ML estimates for known or invented materials

* LiInSi2Bi2S9(110) slab in P2/c, No. 13: ML-r²SCAN+rVV10 VBM depth below vacuum 6.01 eV